| formula | space group | theory | shear modulus [GPa] |
|---|---|---|---|
| monoclinic SnTi3O8 | P2 | ML-GGA-PBEsol | 86 |
| tetragonal MgGd3F | I4/mcm | ML-r²SCAN | 27.1 |